Machine-learning estimates, not calculations

* Pm-3m BaSnO3(100) on P-4m2 AlInAs2(100) [zincblende (110)]: ML-predicted r2SCAN+rVV10 work of separation 1.57 J/m²
* Ba2ZnAs2(010) on SrZrN2(10-14): ML-predicted r2SCAN+rVV10 work of separation 0.81 J/m²